Rough figures, taken from calculations and perturbed at random

| crystal | space group | case | method | binding energy of the complex for (C<sub>O</sub>-Si<sub>Hf</sub>) (q = +4) from C<sub>O</sub> (q = +4) + Si<sub>Hf</sub> (q = 0) (> 0 is attractive) [eV] |
|---|---|---|---|---|
| monoclinic HfO2 | P21/c | C on O's site next to Si on Hf's site | approximate HSE06 | 2.72 |